Estimated by a model fitted to DFT

| formula | functional | remark | result |
|---|---|---|---|
| PdGa (110)/Li<sub>2</sub>ZrF<sub>6</sub> (20-21) stack | estimated r2SCAN+rVV10 | this method failed a lab check: work of separation | ideal work of separation (W<sub>sep</sub>) 0.21 J m-2 |
| Zr<sub>5</sub>Te<sub>4</sub> (110)/Bi<sub>2</sub>OS<sub>2</sub> (001) stack | estimated r2SCAN+rVV10 | this method failed a lab check: work of separation | ideal work of separation (W<sub>sep</sub>) 0.66 J m-2 |
| Fd-3m ZrW2(110) on Pnnm In4Te3(010) | estimated r2SCAN+rVV10 | this method failed a lab check: work of separation | ideal work of separation (W<sub>sep</sub>) 2.09 J m-2 |
| P-62m Pd2Si(11-21) on C2/m TaSb2(20-1) | estimated r2SCAN+rVV10 | - | ideal work of separation (W<sub>sep</sub>) 1.82 J m-2 |
| hexagonal Cr2AlC(0001)/orthorhombic Ag2BaSnSe4(010) junction | estimated r2SCAN+rVV10 | this method failed a lab check: work of separation | ideal work of separation (W<sub>sep</sub>) 2.16 J m-2 |
| ZrGe<sub>2</sub> (010)/BaCO<sub>3</sub> (001) stack | estimated r2SCAN+rVV10 | this method failed a lab check: work of separation | ideal work of separation (W<sub>sep</sub>) 0.32 J m-2 |
| Nb (100)/Mo<sub>3</sub>Si (110) stack | estimated r2SCAN+rVV10 | - | ideal work of separation (W<sub>sep</sub>) 4.89 J m-2 |
| SiSe<sub>2</sub> (110)/Ga<sub>2</sub>Te<sub>5</sub> (121) stack | estimated r2SCAN+rVV10 | - | ideal work of separation (W<sub>sep</sub>) 0.22 J m-2 |
| Ca (001) coating on YF<sub>3</sub> (010) (β-YF3 type) | estimated r2SCAN+rVV10 | this method failed a lab check: a work of adhesion's change between two substrates | separation work 0.73 J m-2 |
| P3221 CaIr2P2(10-10) on Fm-3m CaO(100) | estimated r2SCAN+rVV10 | - | ideal work of separation (W<sub>sep</sub>) 1.15 J m-2 |
| Fd-3m LuIr2(100) on Fd-3m LaNi2(110) | estimated r2SCAN+rVV10 | - | ideal work of separation (W<sub>sep</sub>) 3.53 J m-2 |
| Cs<sub>2</sub>ZrCl<sub>6</sub> (110)/KI (110) stack | estimated r2SCAN+rVV10 | - | ideal work of separation (W<sub>sep</sub>) 0.27 J m-2 |